ML estimates for possibly hypothetical materials:

## RbKSiTeS2 [#12]
ML-r²SCAN+rVV10 shifted to the HSE06 gap results
photon energy at which the direct absorption coefficient reaches 1 μm⁻¹: 3.37 eV

## MgAc4HfO8 [#65]
ML-r²SCAN shifted to the HSE06 gap results
photon energy at which the direct absorption coefficient reaches 1 μm⁻¹: 1.39 eV

## Ba2TaVO6 [P21/c]
ML-r²SCAN+U shifted to the HSE06 gap results
photon energy at which the direct absorption coefficient reaches 1 μm⁻¹: 3.15 eV

## CsMgBO3 [#198]
ML-r²SCAN shifted to the HSE06 gap results
photon energy at which the direct absorption coefficient reaches 1 μm⁻¹: 6.86 eV

## CsAl3(Se2O5)3(SeO3)2 [#190]
ML-r²SCAN shifted to the HSE06 gap results
photon energy at which the direct absorption coefficient reaches 1 μm⁻¹: 5.20 eV

## K3Sr5ThF17 [#6]
ML-r²SCAN shifted to the HSE06 gap results
photon energy at which the direct absorption coefficient reaches 1 μm⁻¹: 9.00 eV

## Pb4As2O6IBr [P21]
ML-r²SCAN shifted to the HSE06 gap with spin–orbit coupling results
photon energy at which the direct absorption coefficient reaches 1 μm⁻¹: 3.21 eV

## Li2HfScC5N7 [#12]
ML-r²SCAN shifted to the HSE06 gap results
photon energy at which the direct absorption coefficient reaches 1 μm⁻¹: 3.41 eV

## LaAsP4 [#5]
ML-r²SCAN shifted to the HSE06 gap results
photon energy at which the direct absorption coefficient reaches 1 μm⁻¹: 1.50 eV

## monoclinic SrAl2Si2O8 [#15]
ML-r²SCAN shifted to the HSE06 gap results
photon energy at which the direct absorption coefficient reaches 1 μm⁻¹: 7.48 eV

## Ag2MgCl4 [#121]
ML-r²SCAN+rVV10 shifted to the HSE06 gap results
photon energy at which the direct absorption coefficient reaches 1 μm⁻¹: 4.21 eV

## Zn2SICl [C2/m]
ML-r²SCAN+rVV10 shifted to the HSE06 gap results
photon energy at which the direct absorption coefficient reaches 1 μm⁻¹: 3.81 eV

## CaBi2F12 [#5]
ML-r²SCAN+rVV10 shifted to the HSE06 gap results
photon energy at which the direct absorption coefficient reaches 1 μm⁻¹: 5.02 eV

## KAs3O5 [#14]
ML-r²SCAN shifted to the HSE06 gap results
photon energy at which the direct absorption coefficient reaches 1 μm⁻¹: 4.86 eV

## Lu3Hf2O4N3 [#44]
ML-r²SCAN shifted to the HSE06 gap results
photon energy at which the direct absorption coefficient reaches 1 μm⁻¹: 3.91 eV

## Na2PdBr4 [#130]
ML-r²SCAN shifted to the HSE06 gap results
photon energy at which the direct absorption coefficient reaches 1 μm⁻¹: 3.08 eV

## MgZn2Cl6 [C2/c]
ML-r²SCAN shifted to the HSE06 gap results
photon energy at which the direct absorption coefficient reaches 1 μm⁻¹: 5.77 eV

## Ca2Mg(CO3)3 [#2]
ML-r²SCAN shifted to the HSE06 gap results
photon energy at which the direct absorption coefficient reaches 1 μm⁻¹: 7.41 eV

## Rb2Gd2Al2GeS9 [#11]
ML-r²SCAN shifted to the HSE06 gap results
photon energy at which the direct absorption coefficient reaches 1 μm⁻¹: 3.58 eV

## Cs2LuF5 [#123]
ML-r²SCAN shifted to the HSE06 gap results
photon energy at which the direct absorption coefficient reaches 1 μm⁻¹: 8.11 eV

## BaYFe4Ag3S10 [#162]
ML-r²SCAN shifted to the HSE06 gap results
photon energy at which the direct absorption coefficient reaches 1 μm⁻¹: 2.04 eV

## Ca2Ti3Si3Ge2O18 [#38]
ML-r²SCAN shifted to the HSE06 gap results
photon energy at which the direct absorption coefficient reaches 1 μm⁻¹: 4.84 eV

## C14H12CdN2O10 [#2]
ML-r²SCAN+rVV10 shifted to the HSE06 gap results
photon energy at which the direct absorption coefficient reaches 1 μm⁻¹: 3.74 eV

## Rb2CeSc3SiTe9 [P-1]
ML-r²SCAN+rVV10 shifted to the HSE06 gap results
photon energy at which the direct absorption coefficient reaches 1 μm⁻¹: 2.02 eV